Estimates, from a fitted model

Columns: ML-estimated bandgap [electron-volts]; ML-estimated Young's modulus [GPa]; ML-estimated melting point [K]; ML-estimated compression modulus [GPa]
La2SrO4 = 5.0 123 2278 91
Mn2SO = 2.8 89 1689 83
SnFe$_{2}$ZnSrP$_{4}$ = 0.39 114 1320 73
ReSeO = 1.0 188 1706 146
Ga$_{1.92}$Fe$_{0.08}$O$_{3}$ = 4.3 217 1910 195
SnAg$_{2}$CdO$_{4}$ = 2.0 66 1310 111
Li$_{2}$CdSnS$_{3.7}$O$_{0.3}$ = 2.8 44.4 1168 43.3
W$_{2}$MoHg$_{2}$Rb$_{4}$O$_{12}$ = 3.3 46.6 1045 44.8
Sn$_{4}$SBr$_{6}$ = 2.6 23.9 588 20.9
Ca$_{10}$Ge$_{16}$La$_{6}$O$_{51}$ = 5.0 117 1691 109
InAsS$_{4}$ = 2.8 29.2 900 20.7
ZrAgTlS$_{4}$ = 1.4 48.2 1122 46.0
La2.8Sc1.2FeSb2S10 = 0.9 66 1376 58
Zn0.87Hg0.13Se = 1.8 70 1508 62
BiV$_{2}$YbS$_{8}$ (I4$_{1}$/amd) = 0.80 52 1314 46.3
Ge$_{0.2}$Te$_{0.19}$Pb$_{0.81}$Se$_{0.8}$ = 0.34 53 1064 42.3
InO = 1.7 77 1596 93
C$_{4}$H$_{19}$Cs$_{18.81}$K$_{0.19}$Hg$_{7}$N$_{4}$Se$_{19}$ = 2.1 18.0 646 14.7
Bi0.5BrSb0.5Se = 1.6 28.3 727 24.6
RbAsO$_{3}$ = 4.9 37.4 932 28.2
LaPrSe$_{2}$O = 2.0 88 1794 75
SnAg$_{2}$CdS$_{4}$ = 1.8 41.3 1163 51
Ca$_{2}$Pd$_{0.25}$Ni$_{0.75}$OsO$_{6}$ = 0.29 155 1586 162
CsGdCdS3 = 3.5 42.3 1486 30.5
RhBr$_{3}$ (C2/m) = 1.5 34.3 716 23.2
AgAlMg$_{2}$Se$_{4}$ = 2.9 47.7 1353 55
CsSI$_{3}$ = 1.8 13.1 621 10.3
Si$_{0.04}$Ge$_{0.96}$ = 0.76 116 994 75
Ni2S3O8 (C2/c) = 4.0 78 920 45.3
K2Sr2NiS2O10 = 4.3 73 1333 57
Cd$_{0.9}$Mg$_{0.1}$Cr$_{2}$S$_{4}$ = 1.6 86 1658 97
Ca$_{2}$GeS$_{4}$ = 3.0 53 1472 44.4